Regarding Y2PuTiSiO9, its ML-estimated formation enthalpy is -3.6 eV per atom.